compound & space group & theory & ε_2 at 0.75 eV excluding the intraband (Drude) term \\
\hline
Ca3LaCu6Si2 & Cm & ML-DFT-r2SCAN & 44.8 \\
SrCaInAl2 & Imm2 & ML-DFT-r2SCAN & 15.0 \\
Zr4Co13O4 & Cmmm & ML-DFT-r2SCAN & 43.3 \\
ordered VW0.8Mo0.2 & P4/mmm & ML-DFT-r2SCAN & 27.2 \\
TaCu8Mo3Pt2Au12 & P4/mmm & ML-DFT-r2SCAN & 70 \\
Rb2LaW2O7 & Cmcm & ML-DFT-r2SCAN & 2.74 \\
V6PdSi2 & P-62m & ML-DFT-r2SCAN & 55 \\
La2Rh2Pd5 & R-3m & ML-DFT-r2SCAN & 50.9 \\
Fe3Ni2Pt & Cmmm & ML-DFT-r2SCAN & 21.3 \\
SrY3Co3Pd3Ru & Amm2 & ML-DFT-r2SCAN & 39.8 \\
BaInGa2Sn & Imm2 & ML-DFT-r2SCAN & 35.3 \\
BaYCo4Si4 & P4/mmm & ML-DFT-r2SCAN & 33.1 \\
Cu6FeO8Cl & Pnma & ML-DFT-r2SCAN & 4.95 \\
Ca7Sc2Cu7Ni2 & C2 & ML-DFT-r2SCAN & 53 \\
Ni9MoW2 & I4/mmm & ML-DFT-r2SCAN & 48.9 \\
Ca7YFe7CoAs16Ru8 & I-4m2 & ML-DFT-r2SCAN & 27.7 \\
Mo2RuPd & P4/mmm & ML-DFT-r2SCAN & 62 \\
Ti4InC2Se & P-6m2 & ML-DFT-r2SCAN & 41.4 \\
Hf4CuTa2 & Cmcm & ML-DFT-r2SCAN & 65 \\
Ba6La3Si5Ge9 & Fmmm & ML-DFT-r2SCAN & 23.8 \\
Ti3Nb3Ge2Si & P-62m & ML-DFT-r2SCAN & 40.7 \\
Ta5Cd2N3 & R-3m & ML-DFT-r2SCAN & 42.3 \\
LaRhScS3 & P21/m & ML-DFT-r2SCAN & 6.1 \\
Ca3TiC2Se2 & P3m1 & ML-DFT-r2SCAN & 5.7 \\